Surrogate-model predictions for real and hypothetical materials

Within ML-r2SCAN meta-GGA, a-SiLaSrOx (Si:La:Sr = 64:28:8) (remark: a learned potential made the glass) is found to have a formation energy of -3.2 eV/atom.

ordered Cd0.5Mg0.5Se [#156] was studied in ML-r²SCAN+rVV10, where its predicted band gap equals 1.9 eV.

Sr2Fe2O5 [#46] was studied in ML-HSE06 hybrid DFT, where its electronic permittivity equals 4.3.

Ta–Ni–Si metallic glass (48 at.% Ta, 40 at.% Ni and 12 at.% Si) was studied in ML-r2SCAN meta-GGA (remark: a learned potential made the glass), where its density equals 13.2 g/cm³.